RaBe(CN2)2 (I212121, orthorhombic) was studied in ML-HSE06, where its estimated smallest valence-to-conduction band separation at the same k-point equals 4.9 eV.